Learned estimates of DFT results for possibly hypothetical materials:

NaScSe2 in R-3m, (10-11) surface
functional: ML-r2SCAN meta-GGA
VBM depth below vacuum: 5.08 eV